Within ML-DFT (r2SCAN), Li<sub>2</sub>HfS<sub>3</sub> (C2/m) is found to have an electron effective mass m* of 0.59 m0.
Within ML-DFT (r2SCAN), the (10-1) surface of Y4N2Te2S (C2/m) (from the bulk band edges) is found to have a VBM depth below vacuum of 4.39 eV.
Within ML-r2SCAN+rVV10 with HSE06 band edges, a F-on-O substitution (FO) in Ac<sub>2</sub>Th<sub>2</sub>O<sub>7</sub> (Fd-3m) (remark: further charges may be stable) is found to have a transition level ε(0/-1) measured from the VBM of 5.06 eV.
a tetragonal RbAgO(101)/SiO<sub>2</sub>(110) (I-42d) stack was studied in ML-r2SCAN+rVV10 with HSE06 band edges, where its valence band offset ΔE<sub>v</sub> (positive if lower in SiO<sub>2</sub>) equals 4.41 eV.